Predictions of a model fitted to DFT for possibly hypothetical materials (not calculations).

ADP (ammonium dihydrogen phosphate) (I-42d), P-on-H antisite defect, under the most favorable growth conditions for the defect by ML-r²SCAN with HSE06 band edges (remark: further charges may be stable) → E_form (EF at midgap) 2.54 eV
lithium ditungstate (Li₂W₂O₇) (P-1), Rh incorporated on the W sublattice, under the most favorable growth conditions for the defect by ML-r²SCAN with HSE06 band edges (remark: further charges may be stable) → E_form (EF at midgap) 2.83 eV
hafnium silicate (HfSiO₄) (I4₁/a), Si interstitial, under the most favorable growth conditions for the defect by ML-r²SCAN with HSE06 band edges (remark: further charges may be stable) → E_form (EF at midgap) 4.60 eV
TiSc₂CaO₆ (R3), Mn incorporated on the Sc sublattice, under the most favorable growth conditions for the defect by ML-r²SCAN with HSE06 band edges (remark: further charges may be stable) → E_form (EF at midgap) -0.02 eV
BiIn3S4 (Cc), Ge on Bi's site, in the growth that favours it most by ML-r²SCAN+rVV10 with HSE06 band edges (remark: further charges may be stable) → E_form (EF at midgap) -0.03 eV
In₃TlAg₂O₆ (C2/m), Eu incorporated on the In sublattice by an ML model of the study of a defect (r²SCAN, against HSE06's band edges) (remark: further charges may be stable) → defect formation enthalpy at mid-gap EF under the growth conditions most favourable to the defect 0.79 eV
Pb2NbO2(SeO3)2Cl (P21), La on Pb's site, in the growth that favours it most by ML-r²SCAN with HSE06 band edges (remark: further charges may be stable) → E_form (EF at midgap) 0.05 eV
Y₄SiO₈ (Pnma), Mn incorporated on the Y sublattice, under the most favorable growth conditions for the defect by ML-r²SCAN with HSE06 band edges (remark: further charges may be stable) → E_form (EF at midgap) 1.02 eV
GaZnCsAs₂ (C2/m), Cs-on-Zn antisite defect, under the most favorable growth conditions for the defect by ML-r²SCAN+rVV10 with HSE06 band edges (remark: further charges may be stable) → E_form (EF at midgap) 2.73 eV
lithium metaborate (LiBO₂) (I-42d), Br incorporated on the O sublattice, under the most favorable growth conditions for the defect by ML-r²SCAN with HSE06 band edges (remark: further charges may be stable) → E_form (EF at midgap) 4.45 eV
digallium pentatelluride (Ga₂Te₅) (Cmc2₁), U incorporated on the Te sublattice, under the most favorable growth conditions for the defect by ML-r²SCAN+rVV10 with HSE06 band edges (remark: further charges may be stable) → E_form (EF at midgap) 2.50 eV
yttrium orthosilicate (Y₂SiO₅) (C2/c), interstitial B by an ML model of the study of a defect (r²SCAN, against HSE06's band edges) (remark: further charges may be stable) → defect formation enthalpy at mid-gap EF under the growth conditions most favourable to the defect 1.37 eV
CdCuAgSiTe₄ (I-4), Al incorporated on the Si sublattice, under the most favorable growth conditions for the defect by ML-r²SCAN+rVV10 with HSE06 band edges (remark: further charges may be stable) → E_form (EF at midgap) 0.05 eV
ZnBa₂F₆ (I4/mmm), O incorporated on the F sublattice, under the most favorable growth conditions for the defect by ML-r²SCAN with HSE06 band edges (remark: further charges may be stable) → E_form (EF at midgap) 0.65 eV
W₂Ca₃O₉ (P6₃/mmc), As incorporated on the W sublattice, under the most favorable growth conditions for the defect by ML-r²SCAN with HSE06 band edges (remark: further charges may be stable) → E_form (EF at midgap) 1.13 eV
MgZnSe2 (Pmn21), O on Se's site by an ML model of the study of a defect (r²SCAN+rVV10, against HSE06's band edges) (remark: further charges may be stable) → defect formation enthalpy at mid-gap EF under the growth conditions most favourable to the defect 1.23 eV
Zr₂Ba₃O₇ (I4/mmm), K incorporated on the Ba sublattice, under the most favorable growth conditions for the defect by ML-r²SCAN with HSE06 band edges (remark: further charges may be stable) → E_form (EF at midgap) -0.44 eV
Zn₂SrNa₂S₄ (C2/m), S monovacancy, under the most favorable growth conditions for the defect by ML-r²SCAN with HSE06 band edges (remark: further charges may be stable) → E_form (EF at midgap) 1.47 eV
ordered CdTe₀.₂S₀.₈ (I-4m2), Fe incorporated on the Cd sublattice, under the most favorable growth conditions for the defect by ML-r²SCAN with HSE06 band edges (remark: further charges may be stable) → E_form (EF at midgap) 0.27 eV
NbAg₇S₆ (Pc), Cd incorporated on the Ag sublattice, under the most favorable growth conditions for the defect by ML-r²SCAN+rVV10 with HSE06 band edges (remark: further charges may be stable) → E_form (EF at midgap) 0.39 eV
CoCd₃Zn₄Te₄Se₄ (Pma2), interstitial H, under the most favorable growth conditions for the defect by ML-r²SCAN+rVV10 with HSE06 band edges (remark: further charges may be stable) → E_form (EF at midgap) 1.84 eV
In₂Ag₂Se₃S (C2), interstitial Sr by an ML model of the study of a defect (r²SCAN+rVV10, against HSE06's band edges) (remark: further charges may be stable) → defect formation enthalpy at mid-gap EF under the growth conditions most favourable to the defect 2.12 eV
AlP₂ (P4₃2₁2), As incorporated on the P sublattice, under the most favorable growth conditions for the defect by ML-r²SCAN with HSE06 band edges (remark: further charges may be stable) → E_form (EF at midgap) 0.02 eV
Al₆NdLaB₈O₂₄ (I-4), Si incorporated on the B sublattice, under the most favorable growth conditions for the defect by ML-r²SCAN with HSE06 band edges (remark: further charges may be stable) → E_form (EF at midgap) 0.56 eV
RhRb₂F₆ (P-3m1), F monovacancy, under the most favorable growth conditions for the defect by ML-r²SCAN with HSE06 band edges (remark: further charges may be stable) → E_form (EF at midgap) 0.49 eV
molybdenum diselenide (MoSe₂) (P6₃/mmc), O incorporated on the Se sublattice, under the most favorable growth conditions for the defect by ML-r²SCAN+rVV10 with HSE06 band edges (remark: further charges may be stable) → E_form (EF at midgap) 0.58 eV
Sn₂Li₂S₃ (C2/m), Li monovacancy, under the most favorable growth conditions for the defect by ML-r²SCAN+rVV10 with HSE06 band edges (remark: further charges may be stable) → E_form (EF at midgap) 0.06 eV
BiNaTe₂ (R-3m), O incorporated on the Te sublattice, under the most favorable growth conditions for the defect by ML-r²SCAN+rVV10 with HSE06 band edges (remark: further charges may be stable) → E_form (EF at midgap) 1.30 eV
MgRb₂SiSe₃S (Cm), Al incorporated on the Si sublattice by an ML model of the study of a defect (r²SCAN+rVV10, against HSE06's band edges) (remark: further charges may be stable) → defect formation enthalpy at mid-gap EF under the growth conditions most favourable to the defect -0.05 eV
K6SrIn2As4O17 (P-421m), K on Sr's site, in the growth that favours it most by ML-r²SCAN with HSE06 band edges (remark: further charges may be stable) → E_form (EF at midgap) 0.45 eV
Ba2OTe (P4/nmm), Sn on Te's site, in the growth that favours it most by ML-r²SCAN+rVV10 with HSE06 band edges (remark: further charges may be stable) → E_form (EF at midgap) 1.44 eV
CdMg₂Te₃ (Cc), interstitial P, under the most favorable growth conditions for the defect by ML-r²SCAN+rVV10 with HSE06 band edges (remark: further charges may be stable) → E_form (EF at midgap) 2.54 eV